Within ML-DFT-r2SCAN, In3Bi4 (Fd-3m) is found to have a Drude plasma frequency calculated with r2SCAN of 5.2 eV. Within ML-r2SCAN+rVV10, amorphous Si₃₄.₄Y₆.₅O₂₀.₁N₃₉ (remark: a learned potential made the glass) is found to have a mass density of 3.3 g/cm3. Within ML-r2SCAN with hybrid band edges, a-Mg₂Ta₂O₇ deposited on 1L MoSe₂ (remark: a learned potential made the glass; this method failed a lab check) is found to have a conduction band discontinuity (Mg₂Ta₂O₇ minus MoSe₂) of 1.8 eV. Within ML-HSE06+SOC, In₀.₈₁₂₅Ga₀.₁₈₇₅P₀.₆₂₅Sb₀.₃₇₅/In₀.₂₅Ga₀.₇₅As₀.₂₅Sb₀.₇₅, pseudomorphic on InP(110) (remark: this method failed a lab check) is found to have a valence-band offset (In₀.₈₁₂₅Ga₀.₁₈₇₅P₀.₆₂₅Sb₀.₃₇₅ minus In₀.₂₅Ga₀.₇₅As₀.₂₅Sb₀.₇₅) of -0.4 eV.